# Properties predicted by machine learning (not simulated directly)

We ran ML-r2SCAN with HSE06 band edges on a hydrogen interstitial defect in AlPaC2 (P3m1) (remark: further charges may be stable) and found that its (1+/0) defect level above the top of the valence band is 1.42 eV.
When an aluminum-on-zinc substitution in In2ZnAg2S5 (Cm) is calculated with ML-DD-RSH-CAM (remark: further charges may be stable), the (1+/0) defect level above the top of the valence band is 1.62 eV.
We ran ML-r2SCAN+rVV10 with HSE06 band edges on interstitial tellurium in Cd2ZnTe3 (Cmc2_1) (remark: further charges may be stable) and found that its (1+/0) defect level above the top of the valence band is 0.29 eV.
When an iodine-on-oxygen substitution in Bi3O2S3 (I4/mmm) is calculated with ML-r2SCAN+rVV10 with HSE06 band edges (remark: further charges may be stable), the (1+/0) defect level above the top of the valence band is 0.90 eV.